A machine-learned model estimated all of the following values to approximate the stated functional; they are not calculations or measurements. Some random noise has been added.

The ML-predicted r2SCAN segregation energy (energy change on moving the dopant from inside the semiconductor to its most stable interface site) for an interface between Ga and Si(111) containing P substituting for Si (remark: an idealized interface) is -1.18 eV.
For reference, the ML-predicted r2SCAN interfacial segregation energy (energy at the preferred interface site, taking the semiconductor interior as zero) for an interface between Ir and Si(111) containing the Ta interstitial (remark: an idealized interface) is about -2.5 eV.
Q: What is the ML-predicted r2SCAN interfacial segregation energy (energy at the preferred interface site, taking the semiconductor interior as zero) for Al substituting for Si at the SiGe(110) face beneath a layer of ZrGe2 (C49) (remark: an idealized interface)? A: -0.3 eV.
The bulk-to-interface segregation energy obtained with ML-predicted r2SCAN for one Cu atom in an interstitial position sitting between the amorphous Y0.8Sr0.2O1.4 film and the Si(001) surface (remark: an idealized interface; a learned potential made the glass) is -0.33 eV.
Using ML-predicted r2SCAN, we find that the dopant segregation energy (positive if the dopant prefers the semiconductor interior to every interface site) for a single Cl interstitial at the buried interface of amorphous In0.9P0.1O1.6-covered Si(001) (remark: an idealized interface; a learned potential made the glass) is about -5.4 eV.
System: Zr at an interstitial site at the interface of SiGe(110) with an overlayer of ZrGe (remark: an idealized interface); functional: ML-predicted r2SCAN; segregation energy (dopant energy at the best interface site minus that inside the semiconductor): -1.4 eV.
Using ML-predicted r2SCAN, we find that the segregation energy for interstitial F where amorphous SiO1.22N0.52 meets SiGe(001) (remark: an idealized interface; a learned potential made the glass) is -1.6 eV.
For the bulk-to-interface segregation energy for Ni at an interstitial site placed at the amorphous Y0.6B0.4O1.5-on-Si(001) interface (remark: an idealized interface; a learned potential made the glass), the ML-predicted r2SCAN value is about -0.36 eV.
